Read every value below as a machine-learned estimate of what the stated method would give, not as a calculation or measurement. Some random noise has been added.

ML-r2SCAN puts the interface segregation energy for an interface between BaSi₆ and Si(100) containing silver at an interstitial site (remark: an idealized interface) at -2.9 eV.
According to ML-r2SCAN, the interface segregation energy (lowest-energy interface site minus semiconductor bulk site) for an interface between Li (bcc) and SiGe(100) containing aluminum on a host lattice site (remark: an idealized interface) equals about -1.10 eV.
Modelling the oxygen interstitial at an interface site in the Zr₂Si/SiGe(100) stack (remark: an idealized interface) with ML-r2SCAN, one finds that the energy of segregation (dopant at the optimal interface site minus dopant in the semiconductor) is about -2.24 eV.
The entry for a single cobalt interstitial at an interface site in the LuSi/SiGe(100) stack (remark: an idealized interface) records the ML-r2SCAN dopant segregation energy (best interface site relative to the semiconductor interior, negative if the interface is preferred) as -1.3 eV.
ML-r2SCAN puts the best-site segregation energy (interface minus semiconductor interior) for a single hydrogen interstitial at the interface of Al₂Hf₂O₇ on Si(100) (remark: an idealized interface; a learned potential made the glass) at -0.71 eV.
Question: For one scandium atom in an interstitial position at an interface site in the VRh₃/SiGe(100) stack (remark: an idealized interface), what is the segregation energy (negative when the best interface site is more stable than a site inside the semiconductor) in ML-r2SCAN? Answer: -3.81 eV.
